## ML α-In$_{2}$Se$_{3}$ (tetrahedral In down)/HfTe$_{2}$
ML-r2SCAN+rVV10 results
ideal work of separation (unrelaxed): 0.26 J m-2

## HfGa3 on H-terminated diamond(110)
ML-r2SCAN with HSE06 band edges results
remark: this method failed a lab check
n-type Schottky barrier height: 4.91 eV

## β-Al$_{1.5}$Ga$_{0.5}$O$_{3}$/β-AlGaO$_{3}$ heterostructure, pseudomorphic on β-Al$_{0.75}$Ga$_{1.25}$O$_{3}$($\bar{2}$01)
an ML model of a dielectric-dependent hybrid + SOC results
remark: this method failed a lab check
valence band discontinuity ΔE$_{v}$ (positive if higher in β-Al$_{1.5}$Ga$_{0.5}$O$_{3}$): -0.18 eV

## Pt2GeAsS2 (P21), (001) surface
an ML model of the study of adsorption in HSE06 (starting from r2SCAN's structures) results
S adsorption energy (HSE06): 0.64 eV

## C$_{12}$H$_{15}$N$_{3}$S$_{2}$ (Cc, #9)
ML-r2SCAN results
static dielectric constant κ: 4.09

## BeAl2TiO6 (Pnma)
ML-r2SCAN+U results
estimated E$_{g}$: 3.80 eV

## YMn2Ni9 (Cc)
ML-r2SCAN results
estimated E$_{g}$: 0.00 eV

## Ru (ruthenium metal) (P6$_{3}$/mmc, #194), dilute limit of Al doping
ML-r2SCAN results
ΔH$_{sol}$ (elemental solute reference): -0.64 eV

## HfNZnZr (P6$_{3}$/mmc, #194)
ML-r2SCAN results
modulus of rigidity: 84 GPa

## β-Mo$_{2}$N(001) on top of orthorhombic PdP$_{2}$O$_{6}$(010)
ML-r2SCAN+rVV10 with HSE06 band edges results
remark: this method failed a lab check
n-type Schottky barrier height: 2.12 eV

## (10$\bar{1}$)-oriented BiCoLaSn$_{2}$ surface (Cm, #8)
ML-r2SCAN+rVV10 results
work function Φ: 3.87 eV

## AuGa$_{2}$Ti$_{3}$ (P4/mmm, #123)
ML-r2SCAN results
modulus of rigidity: 71 GPa

## In$_{0.5625}$Al$_{0.1875}$Ga$_{0.25}$P/Ge heterostructure, pseudomorphic on InP(110)
ML-HSE06 + SOC results
remark: this method failed a lab check
valence band discontinuity ΔE$_{v}$ (positive if higher in In$_{0.5625}$Al$_{0.1875}$Ga$_{0.25}$P): -1.03 eV

## monolayer GaSe on TiC(100)
ML-r2SCAN+rVV10 results
ideal work of separation (unrelaxed): 0.40 J m-2

## Hf$_{2}$Ir$_{2}$Pt (P4/mbm, #127)
ML-r2SCAN results
plasma energy ħω_p: 3.94 eV

## SrNb$_{2}$O$_{6}$ (strontium metaniobate) (P3m1, #156), temperature: 300 K
ML-r2SCAN results
lattice thermal conductivity without isotope scattering: 2.83 W/m-K

## Li$_{3}$NbO$_{3}$ (P2$_{1}$/c, #14), migration of the O vacancy, ion charge: -2, path: the easiest
ML-HSE06 on a learned potential's paths results
migration barrier: 1.54 eV

## TaNbFe5SiB2 (Imm2)
ML-r2SCAN results
plasma energy ħω_p: 1.93 eV

## In$_{5}$La$_{4}$Mg$_{3}$Pt$_{4}$Th$_{2}$ (R$\bar{3}$, #148)
ML-r2SCAN results
modulus of rigidity: 29.7 GPa

## Ga$_{2}$S$_{5}$Zn$_{2}$ (Fdd2, #43)
ML-HSEsol results
remark: without LO-TO splitting
maximum zone-center phonon frequency (no LO-TO splitting): 407 cm⁻¹

## KNaPaSe$_{4}$Tl (P2/m, #10)
ML-r2SCAN+rVV10 results
effective hole mass: 0.93 m_0

## MgSe$_{0.25}$Te$_{0.75}$/Hg$_{0.3125}$Mg$_{0.6875}$S$_{0.0625}$Se$_{0.125}$Te$_{0.8125}$ heterostructure, pseudomorphic on CdTe(001)
ML-HSE06 + SOC results
remark: this method failed a lab check
conduction band discontinuity ΔE$_{c}$ (positive if higher in Hg$_{0.3125}$Mg$_{0.6875}$S$_{0.0625}$Se$_{0.125}$Te$_{0.8125}$): -0.84 eV

## WHfRhAl metallic glass (atomic ratio W:Hf:Rh:Al = 52:20:17:11)
ML-r2SCAN results
remark: a learned potential made the glass; the modulus is about 15% above a fully relaxed glass's
elastic modulus (E): 164 GPa

## Ir$_{5}$Ni$_{3}$ (Cmmm, #65), neutral Ni-site vacancy, Ni-rich limit
ML-r2SCAN results
defect formation energy: 1.62 eV